amorphous S63La33Ti4 oxide / ML-r²SCAN with HSE06's shift (remark: a learned potential made the glass; this method failed a lab check) / predicted Tauc gap: 5.2 eV
amorphous Ba38Sr35Ni27 oxide / ML-r²SCAN with HSE06's shift (remark: a learned potential made the glass; this method failed a lab check) / predicted Tauc gap: 3.6 eV
amorphous silicon phosphorus yttrium oxide (Si0.55P0.25Y0.2O2.025) / ML-r²SCAN with HSE06's shift (remark: a learned potential made the glass; this method failed a lab check) / predicted Tauc gap: 6.9 eV
amorphous Zr-doped SiO2 (15 cation % Zr) / ML-r²SCAN with HSE06's shift (remark: a learned potential made the glass; this method failed a lab check) / predicted Tauc gap: 6.1 eV
a-BiBSrAlON (26.1 at.% Bi, 11.6 at.% B, 6.1 at.% Sr, 2.8 at.% Al, 26.7 at.% O and 26.7 at.% N) / ML-r²SCAN with HSE06's shift (remark: a learned potential made the glass; this method failed a lab check) / predicted Tauc gap: 2.3 eV
amorphous Hf53Zr26Al13Ba8 oxynitride with 50% N / ML-r²SCAN with HSE06's shift (remark: a learned potential made the glass; this method failed a lab check) / predicted Tauc gap: 3.2 eV
amorphous Si82Al18 oxynitride with 44% N / ML-r²SCAN with HSE06's shift (remark: a learned potential made the glass; this method failed a lab check) / predicted Tauc gap: 5.3 eV
amorphous aluminum boron zinc hafnium oxide (Al0.71B0.16Zn0.09Hf0.04O1.475) / ML-r²SCAN with HSE06's shift (remark: a learned potential made the glass; this method failed a lab check) / predicted Tauc gap: 5.5 eV